Estimates, from a fitted model

Columns: ML-estimated bandgap [eV]; ML-estimated modulus of rigidity [GPa]; ML-estimated θ_D [K]
Ba3Ho2(PSe4)4 = 2.2 14.6 185
CuSb0.76Zn0.24Se2 = 1.0 20.2 210
KAg2GaS3 = 2.5 13.7 201
MgPt3Se6 = 0.9 29.2 222
Pr4Ti(SeO)4 = 0.42 36.6 273
RuSi0.7Ge0.3 = 0.24 96 450
Cu1.95Ni0.98Ag0.1Sn0.99Se4 = 1.0 21.8 229
Fe0.04Ni0.96O2 [No. 136] = 0.75 68 542